Estimated by a model fitted to DFT

compound & symmetry & system & theory & result \\
\hline
zinc-blende GaP & - & I_P–V_P pair [+3] & ML-predicted r2SCAN & kinetic barrier to long-range diffusion 2.84 eV \\
AlN & P63mc & interstitial Ti with charge 0, wurtzite & ML-r2SCAN & diffusion barrier 2.2 eV \\
monoclinic HfO2 & - & mobile interstitial Al [+1] & surrogate r2SCAN & hopping barrier for long-range diffusion 2.67 eV \\
MgO & Fm-3m & interstitial Mn diffusion, rock-salt, charge +3 & estimated r2SCAN & migration enthalpy 0.94 eV \\
InP & F-43m & +2 state of S in interstitial configuration, zinc-blende & ML-estimated HSE06 & energy barrier for diffusion (excluding formation) 1.38 eV \\
tetragonal ZrO2 & - & Fe interstitial [+3] & surrogate HSE06 & migration barrier 2.1 eV \\
CdTe & - & Si on Cd moving with a neighbouring V_Cd, q = 0, zinc-blende & estimated r2SCAN & migration barrier 1.98 eV \\
TaN & P-6m2 & N-site Ti with an adjacent N vacancy, WC-type & ML-predicted r2SCAN & diffusion barrier 4.76 eV \\
silicon & - & W atom at an interstitial site in the 0 charge state & ML-estimated r2SCAN & migration barrier 1.97 eV \\
fcc Ni & - & Sc substituting Ni and migrating via a Ni vacancy & surrogate r2SCAN & long-range migration barrier 1.38 eV \\
CoSi2 & Fm-3m & vacancy-mediated Zn diffusion, fluorite-type, on Si's site, paired with a vacancy of Si & ML-predicted r2SCAN & migration barrier 1.92 eV \\
Sc2O3 & Ia-3 & interstitial Hf atoms carrying total charge +4, bixbyite & estimated r2SCAN & migration energy 2.26 eV \\
α-Al2O3 & - & W_int carrying total charge +3 & ML-predicted r2SCAN & kinetic barrier to long-range diffusion 3.59 eV \\
CaF2 & - & vacancy-mediated K_Ca (V_Ca partner) in charge state -3, fluorite-type & ML-predicted r2SCAN & activation energy for migration 2.4 eV \\
zinc-blende ZnSe & - & Br interstitial carrying total charge -1 & ML-HSE06 & energy barrier for diffusion (excluding formation) 0.93 eV \\
α-quartz SiO2 & - & Ga(i) in the -1 charge state & surrogate r2SCAN & activation energy for migration 0.7 eV \\
Ge & Fd-3m & substitutional Cd on the Ge sublattice diffusing with a Ge vacancy in the -1 charge state, diamond-cubic & ML-estimated HSE06 & migration barrier 1.11 eV \\
BeO & - & interstitially diffusing B, q = +1, wurtzite & ML-estimated HSE06 & kinetic barrier to long-range diffusion 1.26 eV \\
diamond & - & Mg interstitial, q = 0 & estimated r2SCAN & hopping barrier for long-range diffusion 2.01 eV \\
ZnO & P63mc & O-site Se with an adjacent O vacancy with charge 0, wurtzite & ML-predicted r2SCAN & migration energy 2.81 eV \\
zinc-blende BAs & - & +1 state of H atom at an interstitial site & estimated HSE06 & rate-limiting migration barrier 0.61 eV \\
hexagonal La2O3 & - & Ni(i) in the +1 charge state & estimated r2SCAN & activation energy for migration 0.66 eV \\
GaSb & F-43m & Au interstitial carrying total charge -1, zinc-blende & ML-estimated r2SCAN & migration barrier 0.65 eV \\
β-Ga2O3 & - & W_int in the +2 charge state & ML-predicted r2SCAN & migration barrier 1.28 eV \\
wurtzite GaN & - & Cl_N + V_N complex in charge state +3 & ML-HSE06 & activation energy for migration 3.97 eV \\
HfSiO4 & - & As on O moving with a neighbouring V_O [+3], zircon-type & surrogate HSE06 & migration barrier 2.74 eV \\
SnO2 & - & +1 state of diffusing Sb interstitials, rutile & ML-estimated HSE06 & migration barrier 0.82 eV \\
zinc-blende AlAs & - & +3 state of the N_As–V_As complex & estimated r2SCAN & hopping barrier for long-range diffusion 2.15 eV \\
GeO2 & P42/mnm & Fe(Ge) diffusing via V(Ge), q = -3, rutile & ML-estimated r2SCAN & migration enthalpy 2.83 eV \\
ZnS & - & +2 state of the Be interstitial, zinc-blende & ML-r2SCAN & migration energy 0.79 eV \\
SrTiO3 & - & +3 state of interstitial Re atoms, tetragonal & ML-predicted r2SCAN & migration barrier 2.1 eV \\
Hf0.5Zr0.5O2 in hafnia's polar orthorhombic form, with Hf and Zr in alternate (001) planes & - & Ta(i) [+3] & ML-r2SCAN & rate-limiting migration barrier 2.3 eV \\